Properties predicted by machine learning for known or invented materials (not first-principles results)

We ran ML-DFT-r2SCAN on Sc25P20Se3S2 (space group Pm) and found that its resistivity at 300 K is 23.8 μΩ cm.
We ran ML-DFT-r2SCAN on PaCo₂C₂ (space group I4/mmm, #139) and found that its resistivity at 300 K is 25.5 μΩ cm.
We ran ML-DFT-r2SCAN on LiN (space group Immm, #71) and found that its resistivity at 300 K is 20.5 μΩ cm.
When Pm₂SiS (space group R3̄m, #166) is calculated with ML-DFT-r2SCAN, the resistivity at 300 K is 35.9 μΩ cm.